Surrogate-model predictions

half-Heusler yttrium platinum antimonide (100)/cubic magnesium germanide (110) interface; ML-predicted r2SCAN+rVV10; work of separation 1.46 J/m²